About these data: all values are estimated by a machine-learned model of the named method and are neither calculated nor measured. Some random noise has been added.

For Mg substituting for Si immediately neighbouring Hf on the Si sublattice in silicon, the binding energy (neutral pair relative to its separate neutral parts, positive if bound) at the ML-estimated HSE06 level of theory is 1.8 eV.
The ML-estimated HSE06 value of the binding energy of the added interstitial for interstitial N attached to a cluster of two Te substituted next to a vacancy in Si (Fd-3m) (remark: all defects neutral) is about 2.81 eV.
What does ML-estimated HSE06 give for the total neutral-cluster binding energy of a vacancy decorated with two Zn and two Sn on adjacent substitutional sites in Ge? 3.87 eV.
The entry for Zn substituting for Si and a vacancy left by a missing Ge atom on neighbouring sites in SiGe records the ML-estimated HSE06 binding energy (drop in energy from two distant neutral defects to one neutral pair) as about 1.00 eV.
For the Bi-on-Si substitution and F substituting for Ge in adjacent positions in the SiGe (F-43m) lattice, we find the ML-estimated HSE06 pairing energy (isolated neutral defects minus neutral pair, positive if bound) to be about 1.61 eV.
With ML-estimated HSE06, the pairing energy (isolated neutral defects minus neutral pair, positive if bound) for the Si vacancy in the first coordination shell of a single Au atom replacing Si in SiGe is about 1.7 eV.
The ML-estimated HSE06 data give the binding energy (energy released when two neutral defects form a neutral pair) for the B interstitial as a nearest neighbour of an interstitial Hf atom in Si as 1.8 eV.
ML-estimated HSE06 puts the cumulative binding energy for a cluster of one Te and three Sn substituted next to a vacancy in silicon (remark: all defects neutral) at 5.1 eV.
Result for Nb at an interstitial site as a nearest neighbour of a single La atom replacing Si in Si (Fd-3m), ML-estimated HSE06 level, pairing energy (isolated neutral defects minus neutral pair, positive if bound): 2.3 eV.
The table lists the ML-estimated HSE06 pairing energy (isolated neutral defects minus neutral pair, positive if bound) for interstitial H paired with a single Y atom replacing Ge at nearest-neighbour distance in Ge (Fd-3m) as 2.1 eV.
The value we adopt for the ML-estimated HSE06 total cluster binding energy of a cluster of three In and one Ga substituted next to a vacancy in Ge (Fd-3m) (remark: all defects neutral) is 4.0 eV.
Note on an extra Cu atom between lattice sites added to a complex of one vacancy and one Ga on adjoining lattice sites in Ge (Fd-3m): interstitial detachment energy (cost of moving the added interstitial far from the cluster, all species neutral) with ML-estimated HSE06 is about 3.1 eV.
With the ML-estimated HSE06 functional, the interstitial-to-cluster binding energy for the dopant-decorated vacancy Bi4V in Ge (Fd-3m) with a single Ru interstitial attached (remark: all defects neutral) works out to 0.9 eV.
